ML-r2SCAN+rVV10 gives MgZnPt2S4 (space group P-4m2) an estimated direct band gap with SOC of 1.08 eV. ML-r2SCAN+rVV10 gives RuMo2Se2S4 (space group P-6m2) an estimated direct band gap with SOC of 0.61 eV. ML-HSE06 predicts that As2 Fr2 S6 Sn1 (space group P3̄m1) has an estimated direct band gap with SOC of 1.42 eV. ML-HSE06 gives H8 Sr1 Tl2 (space group C2/m) an estimated direct band gap with SOC of 3.13 eV. ML-HSE06 predicts that Ca2 S16 Ti2 Zr3 (space group I4₁/amd) has an estimated direct band gap with SOC of 1.48 eV. ML-r2SCAN predicts that As2 Ca1 Na2 Zn1 (space group Pmc2₁) has an estimated direct band gap with SOC of 0.68 eV. ML-r2SCAN predicts that Ac1 K1 O4 Ti1 (space group P4̄m2) has an estimated direct band gap with SOC of 3.26 eV. ML-r2SCAN predicts that Cs2 F6 Po1 (space group P3̄m1) has an estimated direct band gap with SOC of 4.10 eV. ML-HSE06 predicts that Na4 O5 Rb1 Sb1 (space group P1̄) has an estimated direct band gap with SOC of 3.64 eV. ML-r2SCAN gives Cs2Pb2Mg2O7 (space group P-3m1) an estimated direct band gap with SOC of 1.58 eV. ML-HSE06 predicts that Hf4 Na1 O14 Rh1 Sn2 (space group C2) has an estimated direct band gap with SOC of 3.90 eV. ML-GW (G0W0@r2SCAN) predicts that Cd1 Li1 P1 (space group P4/mmm) has an estimated direct band gap with SOC of 1.49 eV. ML-HSE06 gives Br2 Ca7 H12 (space group P6̄) an estimated direct band gap with SOC of 4.91 eV. ML-r2SCAN gives La1 O6 Ru1 Sr2 (space group P2₁/c) an estimated direct band gap with SOC of 1.38 eV. ML-r2SCAN predicts that Br1 La1 O2 Pb1 (space group Cmcm) has an estimated direct band gap with SOC of 3.29 eV. ML-HSE06 gives B1 F1 O1 (space group R3m) an estimated direct band gap with SOC of 9.07 eV. ML-HSE06 gives F1 La1 S1 (space group P6₃/mmc) an estimated direct band gap with SOC of 3.33 eV. ML-r2SCAN predicts that Ce2 S5 Si1 (space group P2₁/c) has an estimated direct band gap with SOC of 0.77 eV. ML-HSE06 gives Li2 O3 Se1 Tl2 (space group C2) an estimated direct band gap with SOC of 1.48 eV. ML-r2SCAN gives Cd3 F24 K2 Rb1 Rh3 Y1 (space group P2/c) an estimated direct band gap with SOC of 0.40 eV. ML-HSE06 gives H2 Mg1 O8 S2 (space group P2₁/c) an estimated direct band gap with SOC of 7.91 eV. ML-GW (G0W0@r2SCAN) predicts that F1 N1 Zr1 (space group P2₁/c) has an estimated direct band gap with SOC of 3.94 eV. ML-r2SCAN gives AgWAsS6 (space group P-31c) an estimated direct band gap with SOC of 0.37 eV. ML-HSE06 gives Ca9 Li1 Sc1 Se7 Sr1 Te5 (space group P1) an estimated direct band gap with SOC of 2.44 eV. ML-r2SCAN+rVV10 predicts that Al2 Na7 Sb5 (space group P2₁/m) has an estimated direct band gap with SOC of 0.72 eV. ML-GW (G0W0@r2SCAN) gives Hg1 Rh2 S4 (space group Fd3̄m) an estimated direct band gap with SOC of 1.33 eV. ML-r2SCAN+rVV10 gives As4 Mg3 Sn1 (space group Pnma) an estimated direct band gap with SOC of 0.80 eV. ML-HSE06 gives Nb2 O5 (space group C2) an estimated direct band gap with SOC of 3.78 eV. ML-HSE06 gives Br6 Ga2 H1 Ho1 Te1 (space group P1̄) (remark: 4f levels left out) an estimated direct band gap with SOC of 3.46 eV. ML-HSE06 predicts that Ac1 Ba4 La1 Rb2 Se8 (space group P2/m) has an estimated direct band gap with SOC of 2.73 eV. ML-r2SCAN gives Hf2Nb2Tl8O13 (space group P1) an estimated direct band gap with SOC of 2.19 eV. ML-HSE06 predicts that As2 Os1 Po3 Rb3 (space group Pc) has an estimated direct band gap with SOC of 0.76 eV.